| Crystal | Space group | System | Theory | Median v_g of heat-carrying phonons [km s⁻¹] |
|---|---|---|---|---|
| As₄Ga₂In₂NaSr | P1̄ | for T = 300 K | ML-r2SCAN | 1.88 |
| AlEuO₆Sr₃ | R3̄c | for T = 300 K | ML-r2SCAN | 3.11 |
| Mn₂O₆PrSb | Cmc2₁ | for T = 300 K | ML-r2SCAN | 2.50 |
| Cu2Te2O5Br2 | P-4 | at 300 K | ML-r2SCAN | 1.55 |
| BrI₂La | Cm | for T = 300 K | ML-r2SCAN+rVV10 | 1.32 |
| GdMn(PO4)2 | C2 | at 300 K | ML-r2SCAN+U | 2.89 |
| CaIn2O4 | P21/c | at 300 K | ML-r2SCAN | 2.82 |
| Cd₃Cs₃Sn₂Te₁₅Th₂Tm₃ | P1̄ | for T = 300 K | ML-r2SCAN+rVV10 | 1.26 |
| AsBSnZn | Cc | for T = 300 K | ML-r2SCAN | 2.46 |
| LiCa3RuO6 | R-3c | at 300 K | ML-r2SCAN | 3.68 |
| Ba₂InO₆P | Fm3̄m | for T = 300 K | ML-r2SCAN | 3.29 |
| AlAs₃CdGe | P4̄ | for T = 300 K | ML-r2SCAN+rVV10 | 2.36 |
| Ag₂S₄SiSn | Pmn2₁ | for T = 300 K | ML-r2SCAN | 1.59 |
| CsS₂Yb | R3̄m | for T = 300 K | ML-r2SCAN | 1.75 |
| Cs₃I₅Zn | Pnma | for T = 300 K | ML-r2SCAN+rVV10 | 1.040 |
| Sr3Zn3Bi2Br6O6 | C2/c | at 300 K | ML-r2SCAN | 1.44 |
| MgMoO₆Ti | P3̄1c | for T = 300 K | ML-r2SCAN+U | 3.60 |
| GaI₇Li₂Sr | C2/m | for T = 300 K | ML-r2SCAN+rVV10 | 1.153 |
| O₃S₃Sc₂Y₂ | P1̄ | for T = 300 K | ML-r2SCAN | 3.24 |
| YbF₃ (ytterbium fluoride) | P6₃/m | for T = 300 K | ML-r2SCAN | 2.51 |
| Ac₂Ba₃C₅F₂O₁₅ | C2/m | for T = 300 K | ML-r2SCAN | 2.19 |
| Li2ZrO3 | Fddd | at 300 K | ML-r2SCAN | 4.01 |
| AgH₆K₂Rh | P3̄m1 | for T = 300 K | ML-r2SCAN | 2.70 |
| GaS₆Sc₃ | R3 | for T = 300 K | ML-r2SCAN+rVV10 | 2.89 |